# Approximate values from a learned model for known or invented materials

* ZrMoO5 (P4/nmm): ML-r²SCAN+rVV10 (remark: without LO-TO splitting) highest zone-center phonon 995 cm-1